# Values estimated by a neural network for materials that may not exist

1. amorphous Ge41S36Ga23: ML-r2SCAN+D3 (remark: a learned potential made the glass) predicted gap without tail states 1.6 eV